formula	symmetry	functional	effective mass of electrons [m_0]
monoclinic BaYBO₄	P2₁/m, monoclinic	ML-DFT-r2SCAN	1.13
orthorhombic Na₃Ac₃Si₂Sn₂Po₆	P2₁2₁2₁, orthorhombic	ML-DFT-r2SCAN	0.52
CsK2InCl6	R3	ML-r²SCAN+rVV10	0.93
Sr2SiSe3O10	Pnma	ML-HSE06 with spin-orbit coupling where it matters, over all directions	2.33
monoclinic CoSnWO₆	C2/c, monoclinic	ML-r²SCAN+U	1.76
hexagonal Hf₄MgHg₃F₂₄	P6̄, hexagonal	ML-HSE06 with spin-orbit coupling where it matters	0.74
ScBe3P3	R-3	ML-DFT-r2SCAN	0.48
orthorhombic KAgCl₂	Cmcm, orthorhombic	ML-r²SCAN+rVV10	0.42
HfSnGe2O7	P-3m1	ML-DFT-r2SCAN	0.80
triclinic TlPb₂RbBr₄	P1, triclinic	ML-r²SCAN+rVV10	0.42
monoclinic Ga₇CoSe₁₂O₃₆	P2₁, monoclinic	ML-DFT-r2SCAN	38
monoclinic Sn₂Pb₃Se₃O₁₄	Cc, monoclinic	ML-HSE06 with spin-orbit coupling where it matters, over all directions	1.03